# ML estimates for real and hypothetical materials

Q: What does ML-DFT-r2SCAN give for TiPt8 on H-terminated diamond(110)?
A: The γ_int is 0.79 J m⁻².

Task: estimate the ML-r2SCAN with HSE06's shift result for a-Zn₀.₂₇Si₀.₄₂Te₀.₃₁ (remark: a learned potential made the glass; this method failed a lab check).
Answer: predicted optical gap E_opt from Tauc extrapolation 1.11 eV

Q: What does an ML model of a learned potential give for a-Ge₀.₄₂As₀.₀₉Se₀.₄₉?
A: The mass density (ρ) is 4.57 g/cm^3.

Q: What does ML-r2SCAN+rVV10 with HSE06 band edges give for Ag(001) on Li-ended LiAlO2(101) (γ-LiAlO2 structure)?
A: The electron barrier height is 2.90 eV.

Task: estimate the ML-DFT-r2SCAN result for Cu3Mo2O8(OH)2 (P-1) (remark: without LO-TO splitting).
Answer: top zone-centre optical mode 3604 cm⁻¹

Task: estimate the ML-r2SCAN+rVV10 result for a-Ge₀.₀₃Si₀.₂₇Se₀.₁₆S₀.₅₄ (remark: a learned potential made the glass).
Answer: Young modulus 11.7 GPa

Q: What does ML-r2SCAN+rVV10 with HSE06 band edges give for Mn₂Au(001) on top of SnF₃(110) (remark: this method failed a lab check)?
A: The electron barrier height is 1.25 eV.

Q: What does ML-r2SCAN+rVV10 give for ORhSi (P2₁3, #198)?
A: The ΔEf is -1.34 eV atom⁻¹.

Q: What does ML-r2SCAN+rVV10 with HSE06 band edges give for Sc(0001) on top of GeO₂(110) (rutile structure)?
A: The electron barrier height is 0.29 eV.

Q: What does ML-r2SCAN with HSE06 band edges give for interstitial Al in LaY3Al3InN8 (C2/c) (remark: further charges may be stable)?
A: The charge-state transition level (+/0) referenced to the VBM is 2.92 eV.

Q: What does ML-RPBE give for Ba₂AgSb(013) (Amm2, #38)?
A: The work function Φ is 2.52 eV.

Q: What does ML-DFT-r2SCAN give for Ir in Al at 700 K?
A: The segregation free energy at grain boundaries (ΔF_seg) is -0.62 eV.

Task: estimate the ML-DFT-r2SCAN result for MgAl2Si2 (P-3m1).
Answer: intrinsic resistivity at 300 K 62 micro-ohm cm

Q: What does ML-DFT-HSE06 give for Ca2FeTa2O8 (C2/c)?
A: The electronic contribution to the dielectric constant is 3.87.

Task: estimate the ML-DFT-r2SCAN result for In₂WN₄(100) (Pmma, #51).
Answer: ionisation energy 5.50 eV

Q: What does ML-DFT-HSE06 give for Cu₂GeI₄ (P3̄m1, #164)?
A: The predicted E_gap is 2.36 eV.

Q: What does ML-DFT-r2SCAN give for amorphous Zr71Pb29 oxide (remark: a learned potential made the glass)?
A: The static relative permittivity εr is 23.7.

Task: estimate the ML-r2SCAN+rVV10 result for the Ru₂Si(100)/SrSe(100) interface (remark: this method failed a lab check).
Answer: work of separation 1.57 J m⁻²

Q: What does ML-r2SCAN+rVV10 with HSE06 band edges give for P incorporated on the Te sublattice (PTe) in Cu₃Ga₃Te₄Se₂ (C2, #5) (in the growth environment that most promotes this defect) (remark: further charges may be stable)?
A: The formation energy with the Fermi level at midgap is 0.25 eV.

Task: estimate the ML-DFT-PBEsol result for the (0001) surface of Ca2SnGe2 (P-3m1).
Answer: surface energy γ 0.56 J m⁻²

Task: estimate the ML-DFT-r2SCAN result for a neutral Cu vacancy in SiY2Cu (P4/mmm) (Cu-rich).
Answer: defect formation enthalpy ΔHf 0.55 eV

Task: estimate the ML-DFT-r2SCAN result for Nb6O (R-3).
Answer: predicted E_gap 0.00 eV

Q: What does ML-r2SCAN+rVV10 with HSE06 band edges give for Ni₃Se₂(101̄1) on top of BAs(110) (remark: this method failed a lab check)?
A: The electron barrier height is 1.32 eV.

Task: estimate the ML-r2SCAN+rVV10 result for C₄H₆ClKN₂O₆Te (P1̄, #2).
Answer: CBM effective mass 8.1 m0

Q: What does ML-DFT-r2SCAN give for copper dissolved at low concentration in Ir (P6₃/mmc, #194)?
A: The solution energy relative to the elemental solute is 0.42 eV.

Q: What does ML-r2SCAN+rVV10 give for amorphous Sn50In29W21 oxide (remark: a learned potential made the glass)?
A: The mass density (ρ) is 6.72 g/cm^3.

Q: What does ML-r2SCAN+U give for the (100) surface of MgTi2In2GeO8 (P21/m)?
A: The ionisation energy is 5.39 eV.

Task: estimate the ML-DFT-r2SCAN result for silicon dissolved at low concentration in Sc (I4/mmm, #139).
Answer: solution energy relative to the elemental solute -1.44 eV

Task: estimate the ML-r2SCAN+rVV10 with HSE06 band edges result for N on Te's site in MgCdTe2 (Cm) (remark: further charges may be stable).
Answer: charge-state transition level (0/−) referenced to the VBM 0.18 eV

Q: What does ML-r2SCAN+rVV10 give for Rb₇NbAs₄ (Pmn2₁, #31) (at T = 300 K)?
A: The isotopically pure lattice thermal conductivity is 0.37 W/m-K.

Task: estimate the ML-DFT-r2SCAN result for niobium dissolved at low concentration in bcc Mo.
Answer: solution energy relative to the elemental solute -0.48 eV

Q: What does ML-DFT-r2SCAN give for Y₄TeS₅ (C2/m, #12)?
A: The bulk modulus B is 43.5 GPa.